Estimates, from a fitted model

# ML-estimated volume per atom [Å³]; ML-estimated thermal conductivity [W/(m K)]; ML-estimated bulk modulus [GPa]
YbOs2: 17.53 10.3 215
NaMg2MoO6: 11.56 3.27 90
K2Nb2S9: 25.0 1.52 19.2
FePK6CNS5: 25.4 1.14 23.6
Gd4PtSi12: 18.23 11.1 107
NAg0.4H3.6F: 9.41 1.11 17.9
Cs0.69Li0.31Ru4O8: 12.10 3.63 149
AgCu2Ho0.06Y0.94O4: 12.45 2.29 119
Ca3In2P4: 24.1 2.59 55
LiTa0.05Nb0.95In0.01O3: 10.63 3.63 121
Bi7Cu9Mn3Yb2: 20.1 10.1 67
Li2SiAu: 14.20 54 73
C36Cl10H42MoSe2: 11.52 2.63 9.8
Sm2Mn3Co2Sb4S14: 21.0 0.89 47.9
P6_3/mmc RhFe2: 12.97 53 170
Ag2MgSnS4: 23.5 0.90 51
Ba3In0.4Tm0.6B3O9: 13.77 1.72 84
In2H22Cr3O23: 9.82 1.57 26.9
Mg2Si0.92Ge0.08O4: 10.12 6.6 137
FeSb4I4: 35.1 0.65 19.9
FePRu: 11.90 6.0 221
MgNa4P6C6O6: 16.84 2.25 24.9
Yb6P8O49: 15.59 3.23 31.0
CsNbS2O7: 16.73 1.52 22.1